Estimated by a model fitted to DFT

cubic ScPd3(100) covered by tetragonal IrO2(101) by ML-r2SCAN+rVV10 => ideal work of separation (W_sep) 4 J/m2
trigonal PbSb2O6(10-12) covered by cubic BN(110) by ML-r2SCAN+rVV10 => ideal work of separation (W_sep) 1.4 J/m2
Pt(111)/MoB(110) (α-MoB structure) interface by ML-r2SCAN+rVV10 (remark: this method has passed no lab check, and failed one on pairs that react) => separation work 4.3 J/m2
tetragonal Mo2N(001) covered by cubic LuS(100) by ML-r2SCAN+rVV10 => ideal work of separation (W_sep) 1.9 J/m2
Sc(0001)/Sr-terminated SrMoO3(001) (cubic perovskite structure) interface by ML-r2SCAN+rVV10 (remark: this method has passed no lab check, and failed one on pairs that react) => separation work 1.9 J/m2
Mg(0001) on CaZrO3(001) (orthorhombic perovskite structure) by ML-r2SCAN+rVV10 (remark: this method failed a lab check: a work of adhesion's change between two substrates) => separation work 0.9 J/m2
Pm-3m YMg(100) on P42/nmc HfO2(001) by ML-r2SCAN+rVV10 (remark: this method failed a lab check: work of separation) => ideal work of separation (W_sep) 1.9 J/m2
Pm-3m SrTl(110) on Im-3m W(111) by ML-r2SCAN+rVV10 => ideal work of separation (W_sep) 2.4 J/m2